Surrogate-model predictions

1. Ni5Ge3(100) with a Ni3Sn4(20-1) overlayer: ML-estimated r2SCAN+rVV10 work of separation 2.8 J/m²
2. Fe4N(100) with a Pd7Se2(001) overlayer: ML-estimated r2SCAN+rVV10 work of separation 3.7 J/m²
3. P4/nmm BaHCl(001) on P63/mmc Zr2N2S(0001): ML-estimated r2SCAN+rVV10 work of separation 0.4 J/m²
4. Pm-3m LaSn3(100) on P4/mmm FeNi(001): ML-estimated r2SCAN+rVV10 work of separation 2.7 J/m²
5. Fm-3m NbN(100) on P63/mmc Be(0001): ML-estimated r2SCAN+rVV10 work of separation 2.1 J/m²
6. YTaO4(010) with an Al(110) overlayer: ML-estimated r2SCAN+rVV10 (remark: this method failed a lab check: work of separation) work of separation 0.9 J/m²
7. Mo2GaC(0001) with a Zr2Si(211) overlayer: ML-estimated r2SCAN+rVV10 work of separation 4.7 J/m²
8. Ba3MgNb2O9(10-12) with a KAuO2(010) overlayer: ML-estimated r2SCAN+rVV10 work of separation 0.4 J/m²
9. Pm-3m Ti3AlN(100) on P63/mmc PtSn(10-10): ML-estimated r2SCAN+rVV10 work of separation 2.4 J/m²
10. tetragonal PbTiO3(100) with a Sn(101) overlayer: ML-estimated r2SCAN+rVV10 (remark: this method failed a lab check: work of separation) work of separation 0.6 J/m²
11. Pm-3n W(110) on Fd-3m ScNi2(110): ML-estimated r2SCAN+rVV10 work of separation 6 J/m²
12. ZrCoBi(110) with a cubic La(110) overlayer: ML-estimated r2SCAN+rVV10 (remark: this method failed a lab check: work of separation) work of separation 2.3 J/m²
13. Ni3C(11-23) with a Pd2B(101) overlayer: ML-estimated r2SCAN+rVV10 work of separation 3.7 J/m²
14. GaAs(110) with a Ba2CaWO6(110) overlayer: ML-estimated r2SCAN+rVV10 work of separation 0.8 J/m²
15. TaB2(10-12) with a TaO2(110) overlayer: ML-estimated r2SCAN+rVV10 work of separation 2.1 J/m²
16. Co2B(101) with a Hf5Ge3(10-10) overlayer: ML-estimated r2SCAN+rVV10 work of separation 4.6 J/m²
17. ZnAl2Te4(100) with an InP(100) overlayer: ML-estimated r2SCAN+rVV10 work of separation 1.3 J/m²
18. Cmcm CrB(010) on P42/mnm SnO2(101): ML-estimated r2SCAN+rVV10 (remark: this method failed a lab check: work of separation) work of separation 3.2 J/m²
19. YGe3(021) with a Ca(100) overlayer: ML-estimated r2SCAN+rVV10 work of separation 2.1 J/m²
20. Rb2PtS2(011) with a BaAg2(121) overlayer: ML-estimated r2SCAN+rVV10 (remark: this method failed a lab check: work of separation) work of separation 0.5 J/m²
21. CaTa4O11(11-20) with a Nb2AlC(0001) overlayer: ML-estimated r2SCAN+rVV10 (remark: this method failed a lab check: work of separation) work of separation 2.4 J/m²
22. AlTaO4(010) with a CoSn2(110) overlayer: ML-estimated r2SCAN+rVV10 (remark: this method failed a lab check: work of separation) work of separation 0.6 J/m²
23. Ag(100) with a Ti3AlC2(0001) overlayer: ML-estimated r2SCAN+rVV10 work of separation 3.2 J/m²
24. Rb3AuO(110) with a ZrTe3(10-1) overlayer: ML-estimated r2SCAN+rVV10 (remark: this method failed a lab check: work of separation) work of separation 0.7 J/m²
25. Bi2O2S(011) with a Dy2O2Te(101) overlayer: ML-estimated r2SCAN+rVV10 work of separation 1.4 J/m²
26. cubic LaAlO3(110) with a NbGa3(112) overlayer: ML-estimated r2SCAN+rVV10 (remark: this method failed a lab check: work of separation) work of separation 1.3 J/m²
27. Ta(110) on a N-terminated MoN(11−20) substrate: ML-estimated r2SCAN+rVV10 (remark: this method has passed no lab check, and failed one on pairs that react) work of separation 4.3 J/m²
28. AlP(111)A with a Ti2O(0001) overlayer: ML-estimated r2SCAN+rVV10 (remark: this method failed a lab check: work of separation) work of separation 3.2 J/m²
29. RbTbSe2(10-11) with a NaBr(100) overlayer: ML-estimated r2SCAN+rVV10 work of separation 0.3 J/m²
30. P-3m1 CaZn2As2(0001) on P63mc AlN(0001)A: ML-estimated r2SCAN+rVV10 work of separation 1.9 J/m²
31. KMgF3(110) with an IrO2(100) overlayer: ML-estimated r2SCAN+rVV10 (remark: this method failed a lab check: work of separation) work of separation 1.8 J/m²
32. BaSe(100) with an Y2Ge2O7(001) overlayer: ML-estimated r2SCAN+rVV10 work of separation 0.8 J/m²